Learned estimates of DFT results for known or invented materials (not calculations):

Calculations on Cu$_{3}$Zr$_{2}$O$_{7}$(001) surface (I4/mmm, tetragonal) with an ML model of the study of adsorption in HSE06+D4 (starting from r²SCAN+rVV10's structures) yield an E$_{ads}$(H) from HSE06+D4 of -1.11 eV.
With ML-RPBE, we obtain for SiO$_{2}$(101) surface (P4$_{2}$/nmc, tetragonal) an energy of adsorption of CO (GGA-RPBE) of -0.41 eV.
With an ML model of the study of adsorption in HSE06+D4 (starting from r²SCAN's structures), we obtain for the (0001) surface of Se6Ti2C (R-3m) an E$_{ads}$ of NH$_{3}$ (HSE06+D4) of -0.57 eV.
With ML-RPBE, we obtain for LiSrTiTaC$_{2}$S$_{2}$(0001) surface (R$\bar{3}$m, rhombohedral) a DFT (RPBE) adsorption energy for H* of 0.48 eV.
Calculations on Ni$_{3}$Co(114) surface (I4/mmm, tetragonal) with ML-r2SCAN yield a r²SCAN ΔE$_{ads}$(H) of -0.60 eV.
Calculations on Ba$_{5}$NiO$_{2}$(11$\bar{2}$) surface (P2$_{1}$/m, monoclinic) with an ML model of the study of adsorption in HSE06+D4 (starting from r²SCAN's structures) yield an E$_{ads}$(O) from HSE06+D4 of -2.05 eV.
Calculations on CsKSnS$_{3}$(131) surface (C2/m, monoclinic) with an ML model of the study of adsorption in HSE06 (starting from r²SCAN+rVV10's structures) yield a H adsorption energy (HSE06) of 0.79 eV.
Calculations on La$_{3}$Hf$_{4}$N$_{4}$(10$\bar{1}$1) surface (P$\bar{3}$m1, trigonal) with an ML model of the study of adsorption in HSE06+D4 (starting from r²SCAN's structures) yield an E$_{ads}$ of OH (HSE06+D4) of -2.79 eV.
With ML-RPBE, we obtain for Ba$_{4}$Sb$_{4}$Te$_{18}$Ir$_{9}$(100) surface (P1, triclinic) a DFT (RPBE) adsorption energy for H* of -0.41 eV.
With ML-RPBE, we obtain for the (103) surface of Tm2SbP5Rh4 (I4/mmm) a DFT (RPBE) adsorption energy for N* of 0.09 eV.
Calculations on ScNi$_{2}$Si$_{6}$(011) surface (Cmcm, orthorhombic) with an ML model of the study of adsorption in HSE06+D4 (starting from r²SCAN's structures) yield an E$_{ads}$(H) from HSE06+D4 of -0.55 eV.
With an ML model of the study of adsorption in HSE06 (starting from r²SCAN's structures), we obtain for Hf$_{2}$Ti$_{12}$Al$_{3}$CuPd$_{3}$(111) surface (Pmm2, orthorhombic) an O adsorption energy (HSE06) of -3.33 eV.